Machine-learning estimates, not calculations

Te on Ge's site next to Zn on Ge's site in diamond-cubic Ge was studied in ML-predicted HSE06, where its pair binding energy for a Fermi level at the valence band's top equals 1.45 eV.

Within ML-predicted HSE06, the Ga_Zr-Mo_Zr pair in monoclinic ZrO2 is found to have an energy released by the reaction Ga_Zr(-1) + Mo_Zr(+2) → Ga_Zr–Mo_Zr(+1) of 0.71 eV.